A machine-learned model estimated all of the following values to approximate the stated functional; they are not calculations or measurements. Some random noise has been added.

Result for one Hf atom in an interstitial position at the plane of contact between Lu3Si5 and Ge(001) (remark: an idealized interface), ML-predicted r²SCAN level, interface segregation energy: about -3.6 eV.
For Mg on Si's site next to S on Si's site in zinc-blende SiGe (F-43m, an ordered alloy), the binding energy of the complex (positive = bound) for neutral pair from neutral constituents at the ML-predicted HSE06 level of theory is 1.42 eV.
Here the relaxed work of separation (impurity left on the energetically preferred surface) for ScB2(10-11) coated with AgMg(110), with 4.8 atoms/nm² of Cr at the boundary (remark: not checked against measurements) is given by ML-predicted r²SCAN as about 1.97 J m-2.
The predicted segregation energy (negative when the best interface site is more stable than a site inside the semiconductor) for interstitial Nb at the ErBi/Si(111) interface (remark: an idealized interface), using ML-predicted r²SCAN, is -1.92 eV.
Within ML-predicted HSE06, the pair binding energy (neutral pair from neutral constituents, positive = bound) for As on Al's site next to Cl on O's site in α-Al2O3 (R-3c) comes to 0.41 eV.
The entry for Ga substituting for Si sitting between the HfRh film and the Si(111) surface (remark: an idealized interface) records the ML-predicted r²SCAN bulk-to-interface transfer energy (dopant energy at the best interface site minus that in the semiconductor) as -1.1 eV.
